## rhombohedral La2(CN2)3 (R-3c, no. 167)
ML-r²SCAN results
first-moment Debye temperature: 1058 K

## Sb2P (P1)
ML-r²SCAN shifted to the HSE06 gap results
refractive index extrapolated to infinite wavelength: 4.67